tetragonal LaMnSbO (space group P4/nmm); ML-r2SCAN (remark: without LO-TO splitting); highest phonon wavenumber at q = 0 (without LO–TO splitting) 395 1/cm
monoclinic Ca$_{2}$Sr(OH)$_{6}$ (space group P2$_{1}$/c); ML-r²SCAN+U (remark: without LO-TO splitting); highest phonon wavenumber at q = 0 (without LO–TO splitting) 3775 1/cm
monoclinic Ba$_{3}$Sn$_{2}$As$_{4}$ (space group P2$_{1}$/c); ML-r²SCAN+rVV10 (remark: without LO-TO splitting); highest phonon wavenumber at q = 0 (without LO–TO splitting) 232 1/cm
orthorhombic Sr$_{2}$CO$_{4}$ (space group Pnma); ML-r2SCAN (remark: without LO-TO splitting); highest phonon wavenumber at q = 0 (without LO–TO splitting) 1382 1/cm
orthorhombic Cu$_{4}$Mg$_{2}$O$_{7}$ (space group Cmce); ML-r²SCAN+U (remark: without LO-TO splitting); highest phonon wavenumber at q = 0 (without LO–TO splitting) 671 1/cm
orthorhombic RbTiOF$_{3}$ (space group Ama2); ML-r²SCANh (remark: without LO-TO splitting); highest phonon wavenumber at q = 0 (without LO–TO splitting) 828 1/cm
orthorhombic LuHfTaN$_{4}$ (space group Pnma); ML-r2SCAN (remark: without LO-TO splitting); highest phonon wavenumber at q = 0 (without LO–TO splitting) 817 1/cm
tetragonal K$_{3}$Sb$_{2}$Br$_{9}$ (space group P4$_{2}$nm); ML-r²SCAN+rVV10 (remark: without LO-TO splitting); highest phonon wavenumber at q = 0 (without LO–TO splitting) 208 1/cm
rhombohedral In$_{6}$UO$_{12}$ (space group R$\bar{3}$); ML-r2SCAN (remark: without LO-TO splitting); highest phonon wavenumber at q = 0 (without LO–TO splitting) 756 1/cm
rhombohedral CaYSbTe (space group R3m); ML-r²SCAN+rVV10 (remark: without LO-TO splitting); highest phonon wavenumber at q = 0 (without LO–TO splitting) 200 1/cm
orthorhombic Tb$_{3}$CoO$_{6}$ (space group Cmc2$_{1}$); ML-r²SCAN+rVV10 (remark: without LO-TO splitting); highest phonon wavenumber at q = 0 (without LO–TO splitting) 656 1/cm
RbZnNpTe3 (space group Cmcm); ML-r²SCAN+rVV10 (remark: without LO-TO splitting); highest phonon wavenumber at q = 0 (without LO–TO splitting) 178 1/cm
monoclinic Rh$_{2}$WTeS$_{8}$ (space group P2$_{1}$); ML-r2SCAN (remark: without LO-TO splitting); highest phonon wavenumber at q = 0 (without LO–TO splitting) 471 1/cm
RbLaTiO4 (space group P4/nmm); ML-r2SCAN (remark: without LO-TO splitting); highest phonon wavenumber at q = 0 (without LO–TO splitting) 809 1/cm
orthorhombic Hg(O$_{2}$)$_{2}$F$_{2}$ (space group Pca2$_{1}$); ML-r²SCAN+rVV10 (remark: without LO-TO splitting); highest phonon wavenumber at q = 0 (without LO–TO splitting) 1472 1/cm
cubic sodium magnesium fluoride (space group Pm$\bar{3}$m); ML-r2SCAN (remark: without LO-TO splitting); highest phonon wavenumber at q = 0 (without LO–TO splitting) 484 1/cm
AlH3 (space group Cmcm); ML-r2SCAN (remark: without LO-TO splitting); highest phonon wavenumber at q = 0 (without LO–TO splitting) 2077 1/cm
monoclinic La$_{6}$Ga$_{11}$NbO$_{28}$ (space group C2); ML-r2SCAN (remark: without LO-TO splitting); highest phonon wavenumber at q = 0 (without LO–TO splitting) 794 1/cm
tetragonal Hg$_{2}$PbGeP$_{4}$ (space group P4/mmm); ML-r2SCAN (remark: without LO-TO splitting); highest phonon wavenumber at q = 0 (without LO–TO splitting) 361 1/cm
monoclinic CuSnF$_{6}$ (space group P2); ML-r2SCAN (remark: without LO-TO splitting); highest phonon wavenumber at q = 0 (without LO–TO splitting) 612 1/cm
rhombohedral ScZr$_{4}$Se$_{8}$ (space group R$\bar{3}$m); ML-r2SCAN (remark: without LO-TO splitting); highest phonon wavenumber at q = 0 (without LO–TO splitting) 265 1/cm
monoclinic La$_{2}$FePtO$_{6}$ (space group P2$_{1}$/c); ML-r²SCAN+U (remark: without LO-TO splitting); highest phonon wavenumber at q = 0 (without LO–TO splitting) 613 1/cm
orthorhombic Ba$_{2}$MgSnS$_{5}$ (space group Cmc2$_{1}$); ML-r²SCAN+rVV10 (remark: without LO-TO splitting); highest phonon wavenumber at q = 0 (without LO–TO splitting) 394 1/cm
orthorhombic PdGeS (space group Pca2$_{1}$); ML-r2SCAN (remark: without LO-TO splitting); highest phonon wavenumber at q = 0 (without LO–TO splitting) 348 1/cm